ML-DFT (r2SCAN) predicts that Mn2CoAu in P4/mmm, tetragonal has an ε2^inter(3 eV) of 15.
ML-DFT (r2SCAN) predicts that CaZrZn2 in P4/mmm has an ε2^inter(3 eV) of 12.
ML-DFT (r2SCAN) predicts that Sc3TiZr in C2/m, monoclinic has an ε2^inter(3 eV) of 12.
ML-DFT (r2SCAN) predicts that NiCu5Al2 in Pbam, orthorhombic has an ε2^inter(3 eV) of 10.
ML-DFT (r2SCAN) gives Pd3ZnAu3 in R-3m, rhombohedral an ε2^inter(3 eV) of 10.
ML-DFT (r2SCAN) predicts that Mg2InAl2 in Cmmm has an ε2^inter(3 eV) of 6.9.
ML-DFT (r2SCAN) predicts that Gd2Ag2Ga3 in Cmcm, orthorhombic has an ε2^inter(3 eV) of 12.
ML-DFT (r2SCAN) predicts that BaPd4Zn2Bi in Fm-3m, cubic has an ε2^inter(3 eV) of 10.
ML-DFT (r2SCAN) gives Ba2Pt3GeSi4 in P-1, triclinic an ε2^inter(3 eV) of 10.
ML-DFT (r2SCAN) gives Ga2Sr5 in R-3, rhombohedral an ε2^inter(3 eV) of 5.5.
ML-DFT (r2SCAN) gives Y4Ge3 in I-43d, cubic an ε2^inter(3 eV) of 11.
ML-DFT (r2SCAN) predicts that Sc3Cu in P4/mmm, tetragonal has an ε2^inter(3 eV) of 8.
ML-DFT (r2SCAN) gives LaY3Ti2Zn6Rh16 in P4_2/mnm, tetragonal an ε2^inter(3 eV) of 17.
ML-DFT (r2SCAN) gives Sr3ZnGe2 in Pnma an ε2^inter(3 eV) of 10.
ML-DFT (r2SCAN) predicts that Sn2MnZnB in R3m, rhombohedral has an ε2^inter(3 eV) of 16.
ML-DFT (r2SCAN) predicts that Ni2RhInB in P4/mmm, tetragonal has an ε2^inter(3 eV) of 9.
ML-DFT (r2SCAN) gives ZrMn16Sb13 in Cmcm an ε2^inter(3 eV) of 13.
ML-DFT (r2SCAN) predicts that La2Rh4Si3As in P-4m2, tetragonal has an ε2^inter(3 eV) of 11.
ML-r2SCAN+rVV10 predicts that U6Ge2SeS3 in C2/m, monoclinic has an ε2^inter(3 eV) of 9.
ML-DFT (r2SCAN) gives Dy3NiGe2 in Pnma, orthorhombic an ε2^inter(3 eV) of 11.
ML-DFT (r2SCAN) predicts that Li2ZnGe in Cmcm has an ε2^inter(3 eV) of 25.
ML-DFT (r2SCAN) gives Pb4Mn in I4/m, tetragonal an ε2^inter(3 eV) of 13.
ML-DFT (r2SCAN) gives TmNiAg in Pnma, orthorhombic an ε2^inter(3 eV) of 11.
ML-DFT (r2SCAN) gives ScPd2As in P4/mmm, tetragonal an ε2^inter(3 eV) of 14.
ML-DFT (r2SCAN) gives YAsS in P4/nmm, tetragonal an ε2^inter(3 eV) of 4.7.
ML-r2SCAN+rVV10 gives CoAgTe4 in C2/m, monoclinic an ε2^inter(3 eV) of 12.
ML-DFT (r2SCAN) gives Ba2Sr4Ag in P2/m an ε2^inter(3 eV) of 2.9.
ML-DFT (r2SCAN) gives Ba2Rh4GaSn3 in P-4m2, tetragonal an ε2^inter(3 eV) of 8.
ML-DFT (r2SCAN) predicts that Au3Zn13 in Amm2 has an ε2^inter(3 eV) of 11.
ML-DFT (r2SCAN) predicts that Ti2Co3Zn in R-3m, rhombohedral has an ε2^inter(3 eV) of 17.
ML-r2SCAN+rVV10 predicts that In2PTe in Cmcm, orthorhombic has an ε2^inter(3 eV) of 17.
ML-DFT (r2SCAN) gives Al2Sn2MoRu18N in P6_3/mmc, hexagonal an ε2^inter(3 eV) of 23.